Surrogate-model predictions

Compound	Functional	Remark	Result
L12 Ni3Si(111) on top of cubic Ar(111)	ML-predicted r2SCAN+rVV10	this method failed a lab check: work of separation	work of interfacial separation 0.23 J m-2
fcc Ag(100) on top of hexagonal VP(10-10)	ML-predicted r2SCAN+rVV10	-	work of interfacial separation 1.82 J m-2
B2 YAg(100) on top of rock-salt TbAs(100)	ML-predicted r2SCAN+rVV10	-	work of interfacial separation 2.19 J m-2
cubic CdTe(111)A on top of rhombohedral Al2O3(0001)	ML-predicted r2SCAN+rVV10	-	work of interfacial separation 0.68 J m-2
half-Heusler TaRuSb(110) on top of pyrochlore Ca2Ta2O7(110)	ML-predicted r2SCAN+rVV10	-	work of interfacial separation 1.18 J m-2
Fm-3m Au(111) on P63/mmc RhTe(10-11)	ML-predicted r2SCAN+rVV10	-	work of interfacial separation 1.86 J m-2
cubic ZrB12(100) on top of rhombohedral LaCuO3(01-12)	ML-predicted r2SCAN+rVV10	-	work of interfacial separation 5.87 J m-2
P-3m1 PtTe2(0001) on P63mc PbI2(0001) [4H polytype]	ML-predicted r2SCAN+rVV10	this method failed a lab check: work of separation	work of interfacial separation 0.2 J m-2
fcc Rh(110) on top of tetragonal Dy2O2Te(101)	ML-predicted r2SCAN+rVV10	this method failed a lab check: work of separation	work of interfacial separation 1.9 J m-2
fcc Cu(100) on top of marcasite-type NiSb2(101)	ML-predicted r2SCAN+rVV10	-	work of interfacial separation 1.99 J m-2
bcc Cs(110) on top of orthorhombic Si2N2O(110)	ML-predicted r2SCAN+rVV10	this method failed a lab check: work of separation	work of interfacial separation 1.15 J m-2
tetragonal Hf2Si(211) on top of cubic Ca(100)	ML-predicted r2SCAN+rVV10	-	work of interfacial separation 1.83 J m-2
cubic Co2MnSi(111) on top of β-ZrMo2O8(20-1)	ML-predicted r2SCAN+rVV10	this method failed a lab check: work of separation	work of interfacial separation 1.91 J m-2
tetragonal YB4(001) on top of tetragonal Y2Ge2O7(001)	ML-predicted r2SCAN+rVV10	this method failed a lab check: work of separation	work of interfacial separation 2.53 J m-2
cubic TiC(100) on top of tetragonal Zr2Si(001)	ML-predicted r2SCAN+rVV10	-	work of interfacial separation 3.8 J m-2
palmierite-type Ba3P2O8(01-15) on top of hexagonal WS2(0001)	ML-predicted r2SCAN+rVV10	-	work of interfacial separation 0.39 J m-2
cubic CsAu(100) on top of orthorhombic PdP2O6(010)	ML-predicted r2SCAN+rVV10	-	work of interfacial separation 0.78 J m-2
hexagonal TiB2(0001) on top of cubic Rb2S(111)	ML-predicted r2SCAN+rVV10	this method failed a lab check: work of separation	work of interfacial separation 0.54 J m-2
R-3m Ti5Al2C3(0001) on Pmmn Cu3Sn(100)	ML-predicted r2SCAN+rVV10	-	work of interfacial separation 3.53 J m-2
TiO2(101) [P42/mnm] on top of zircon-type NbBO4(110)	ML-predicted r2SCAN+rVV10	-	work of interfacial separation 1.72 J m-2
P6/mmm VB2(10-12) on Fm-3m Ir(110)	ML-predicted r2SCAN+rVV10	-	work of interfacial separation 5.29 J m-2
monoclinic Ni3Sn4(100) on top of orthorhombic SrRuO3(010)	ML-predicted r2SCAN+rVV10	-	work of interfacial separation 2.61 J m-2
Im-3m Cs(100) on Pm-3m CsBr(110)	ML-predicted r2SCAN+rVV10	this method failed a lab check: work of separation	work of interfacial separation 0.25 J m-2
hexagonal Zr5Ge3(10-10) on top of tetragonal BaWO4(001)	ML-predicted r2SCAN+rVV10	this method failed a lab check: work of separation	work of interfacial separation 1.39 J m-2
cubic VN(100) on top of AlB2-type YSi2(10-10)	ML-predicted r2SCAN+rVV10	-	work of interfacial separation 1.52 J m-2
I-42m V3S(100) on Im-3m Ta(100)	ML-predicted r2SCAN+rVV10	-	work of interfacial separation 4.72 J m-2
LiGaO2(010) with a Pd(001) overlayer	ML-predicted r2SCAN+rVV10	this method failed a lab check: a work of adhesion's change between two substrates	work of separation (WoS) 1.49 J m-2
monoclinic ZrSe3(001) on top of cubic CsF(100)	ML-predicted r2SCAN+rVV10	-	work of interfacial separation 0.24 J m-2
I4/mcm W2B(101) on Pm-3m NdCd(110)	ML-predicted r2SCAN+rVV10	-	work of interfacial separation 3.3 J m-2
trigonal Zr5Te6(11-20) on top of rhombohedral RbSmS2(0001)	ML-predicted r2SCAN+rVV10	this method failed a lab check: work of separation	work of interfacial separation 0.34 J m-2
bcc V(100) on top of cubic InSb(110)	ML-predicted r2SCAN+rVV10	this method failed a lab check: work of separation	work of interfacial separation 2.28 J m-2
cubic TaN(100) on top of orthorhombic SrCaSn(100)	ML-predicted r2SCAN+rVV10	this method failed a lab check: work of separation	work of interfacial separation 0.86 J m-2